Calculated results with some random noise added

| Crystal | Space group | System | Theory | Remark | Result |
|---|---|---|---|---|---|
| Ru | P63/mmc | C migration by the interstitial mechanism, hcp | approximate DFT-r2SCAN | - | migration barrier along [0 0 1] 1.46 eV |
| cubic zinc telluride | F-43m | interstitial nitrogen (N_i) diffusion, zinc-blende, neutral, unpaired electrons: 1 | approximate DFT-HSE06 | The search reached its limit of time before it had tried every likely hop, so a lower path is likelier than usual | barrier to long-range migration in three dimensions 1.22 eV |
| Ge | Fd-3m | O migration by the interstitial mechanism, diamond-cubic, charge 0 | approximate DFT-HSE06 | At the highest saddle the closed shell isn't the lowest electronic state | barrier to long-range migration in three dimensions 2.29 eV |
| cubic tantalum metal | Im-3m | interstitial fluorine (F_i) diffusion, bcc | approximate DFT-r2SCAN | - | barrier to long-range migration in three dimensions 0.38 eV |
| tetragonal germanium oxide | P4_2/mnm | interstitial phosphorus (P_i) diffusion, rutile, +3 charge state | approximate DFT-r2SCAN | - | barrier to long-range migration in three dimensions 3.44 eV |
| monoclinic gallia | C2/m | interstitial titanium (Ti_i) diffusion, β-phase, +2 charge state | approximate DFT-r2SCAN | In r2SCAN a form with the displaced host atom further from the guest, or the host further rearranged, lies up to 0.2 eV below the lowest compact form; In r2SCAN, at the highest saddle, a mostly filled level lies 0.21 eV above the host's conduction edge, so with that method's gap the defect may not hold this charge there; The program warned of excitonic_instability at the lowest form or on the highest hop, so an electronic state may not be the lowest; At the highest saddle the closed shell isn't the lowest electronic state | migration barrier along [0 0 1] 1.55 eV |
| hexagonal boron nitride | P6_3/mmc | interstitial cobalt (Co_i) diffusion, hexagonal, neutral, unpaired electrons: 1 | approximate DFT-HSE06 | - | migration energy in the (0 0 1) plane 0.35 eV |
| cubic magnesia | Fm-3m | diffusion of the N_O-V_O complex, rock-salt, -1 charge state | approximate DFT-HSE06 | - | barrier to long-range migration in three dimensions 4.98 eV |
| cubic calcium fluoride | Fm-3m | interstitial boron (B_i) diffusion, fluorite-type, +3 charge state | approximate DFT-r2SCAN | 1 of the search's elastic bands or relaxations gave no result, which could hide a lower path | barrier to long-range migration in three dimensions 1.28 eV |
| cubic gallium(III) arsenide | F-43m | diffusion of the Te_As-V_As complex, zinc-blende, -2 charge state | approximate DFT-HSE06 | - | barrier to long-range migration in three dimensions 3 eV |
| InP | F-43m | Be migration by the interstitial mechanism, zinc-blende, charge +2 | approximate DFT-r2SCAN | - | barrier to long-range migration in three dimensions 0.95 eV |
| Pt | Fm-3m | Al migration by the vacancy mechanism, fcc, on Pt's site, paired with a vacancy of Pt | approximate DFT-r2SCAN | - | barrier to long-range migration in three dimensions 0.98 eV |
| orthorhombic disilicon dinitride oxide | Cmc2_1 | interstitial potassium (K_i) diffusion, orthorhombic, +1 charge state | approximate DFT-r2SCAN | - | migration barrier along [0 0 1] 0.64 eV |
| cubic nickel | Fm-3m | diffusion of the Ta_Ni-V_Ni complex, fcc | approximate DFT-r2SCAN | - | barrier to long-range migration in three dimensions 1.46 eV |
| monoclinic aluminium oxide | C2/m | diffusion of the In_Al-V_Al complex, θ-phase, -3 charge state | approximate DFT-HSE06 | - | migration barrier along [0 1 0] 2.25 eV |
| cubic silicon | Fd-3m | interstitial zinc (Zn_i) diffusion, diamond-cubic, neutral | approximate DFT-HSE06 | - | barrier to long-range migration in three dimensions 0.91 eV |
| BeO | P63mc | Ta migration by the interstitial mechanism, wurtzite, charge +2, unpaired electrons: 1 | approximate DFT-r2SCAN | - | migration energy in the (0 0 1) plane 2.2 eV |
| cubic tantalum monocarbide | Fm-3m | diffusion of the Al_Ta-V_Ta complex, rock-salt | approximate DFT-r2SCAN | The lowest form has the vacancy as far from the guest as the definition allows, so they may repel, and be kept together only by the definition | barrier to long-range migration in three dimensions 4.39 eV |
| cubic yttrium aluminum garnet | Ia-3d | interstitial gallium (Ga_i) diffusion, garnet, +1 charge state | approximate DFT-r2SCAN | - | barrier to long-range migration in three dimensions 1.09 eV |
| hexagonal zinc(II) oxide | P6_3mc | interstitial palladium (Pd_i) diffusion, wurtzite, neutral | approximate DFT-r2SCAN | - | barrier to long-range migration in three dimensions 1.31 eV |
| monoclinic IGZO | P2/m | interstitial iron (Fe_i) diffusion, ordered crystalline, +2 charge state, unpaired electrons: 4 | approximate DFT-r2SCAN | - | migration barrier along [0 1 0] 0.69 eV |
| GaSb | F-43m | Ca migration by the interstitial mechanism, zinc-blende, charge +2 | approximate DFT-r2SCAN | - | barrier to long-range migration in three dimensions 1.54 eV |
| tetragonal hafnium orthosilicate | I4_1/amd | interstitial arsenic (As_i) diffusion, zircon-type, +3 charge state | approximate DFT-HSE06 | - | barrier to long-range migration in three dimensions 0.96 eV |
| WS2 | P63/mmc | Au migration by the interstitial mechanism, bulk 2H, charge +1 | approximate DFT-HSE06 | r2SCAN's barrier changed by -0.10 eV from the smaller supercell to the larger, so it may not be converged in the cell's size | migration energy in the (0 0 1) plane 0.19 eV |
| tetragonal strontium titanium oxide | I4/mcm | interstitial silver (Ag_i) diffusion, tetragonal, +2 charge state, unpaired electrons: 1 | approximate DFT-HSE06 | - | barrier to long-range migration in three dimensions 1.89 eV |
| cubic boron arsenide | F-43m | diffusion of the Ca_B-V_B complex, zinc-blende, -4 charge state | approximate DFT-r2SCAN | The guest and the vacancy have formal charges of one sign, so they may repel, and be kept together only by the definition; The r2SCAN search in 216 sites also met a path whose top is at only about 3.2 eV | barrier to long-range migration in three dimensions 3.54 eV |
| trigonal silicon dioxide | P3_221 | interstitial argon (Ar_i) diffusion, α-quartz, neutral | approximate DFT-r2SCAN | - | migration barrier along [0 0 1] 0.09 eV |
| cubic elemental silver | Fm-3m | diffusion of the Ni_Ag-V_Ag complex, fcc | approximate DFT-r2SCAN | - | barrier to long-range migration in three dimensions 1.4 eV |
| hexagonal gallium(III) nitride | P6_3mc | interstitial palladium (Pd_i) diffusion, wurtzite, neutral | approximate DFT-r2SCAN | - | migration energy in the (0 0 1) plane 0.69 eV |
| cubic tungsten | Im-3m | diffusion of the Au_W-V_W complex, bcc | approximate DFT-r2SCAN | - | barrier to long-range migration in three dimensions 2.35 eV |
| tetragonal zirconium orthosilicate | I4_1/amd | diffusion of the Cl_O-V_O complex, zircon-type, +1 charge state | approximate DFT-r2SCAN | At the highest saddle the closed shell isn't the lowest electronic state | barrier to long-range migration in three dimensions 3.92 eV |